Estimates, from a fitted model

Tl₁.₃Cd₀.₇Zn₂O₇, ML-estimated bulk modulus: 111 GPa (RT)

Be3Al2Ge6O18, ML-estimated bulk modulus: 168 GPa (RT)

RbCuGe₂, ML-estimated bulk modulus: 34.3 GPa (RT)

YRbTa₂O₇, ML-estimated bulk modulus: 80 GPa (RT)